Machine-learning estimates, not calculations

With surrogate r2SCAN+rVV10, we obtain for P-6m2 MoC(10-10) on F-43m InAs(110) (remark: this method failed a lab check: work of separation) a work of separation of 1.63 J/m².
With surrogate r2SCAN+rVV10, we obtain for Pm-3m YbPd(111) on P63mc CdS(0001)A (remark: this method failed a lab check: work of separation) a work of separation of 1.79 J/m².
Calculations on P-6m2 WN(0001) with a Fm-3m Pt(100) overlayer with surrogate r2SCAN+rVV10 yield a work of separation of 6.28 J/m².
With surrogate r2SCAN+rVV10, we obtain for R-3m KLaS2(10-14) with a Pbcn FeAl3Si2(001) overlayer (remark: this method failed a lab check: work of separation) a work of separation of 1.33 J/m².
Calculations on Pnnm RuAs2(010) with an I41/amd Sn(101) overlayer with surrogate r2SCAN+rVV10 (remark: this method failed a lab check: work of separation) yield a work of separation of 1.44 J/m².
With surrogate r2SCAN+rVV10, we obtain for I-42d CuAlSe2(110) with a Pm-3m KMgH3(110) overlayer a work of separation of 1.17 J/m².
Calculations on Fm-3m TbAs(100) with a R3m NiS(11-20) overlayer with surrogate r2SCAN+rVV10 yield a work of separation of 1.29 J/m².
Calculations on Pm-3n Mo3Ga(111) on Cmcm TiSi2(010) with surrogate r2SCAN+rVV10 yield a work of separation of 4.42 J/m².
Calculations on P-3m1 HfS2(0001) with a Pm-3m VRh3(100) overlayer with surrogate r2SCAN+rVV10 (remark: this method failed a lab check: work of separation) yield a work of separation of 1.66 J/m².
With surrogate r2SCAN+rVV10, we obtain for Fd-3m ZrW2(111) with a Pm-3m MgAu(111) overlayer a work of separation of 3.34 J/m².
Calculations on P41212 TeO2(110) with a R-3m NaHoS2(10-14) overlayer with surrogate r2SCAN+rVV10 yield a work of separation of 0.69 J/m².
Calculations on Pmmn TaNi3(001) with a Pm-3m Pd3Sn(111) overlayer with surrogate r2SCAN+rVV10 yield a work of separation of 3.61 J/m².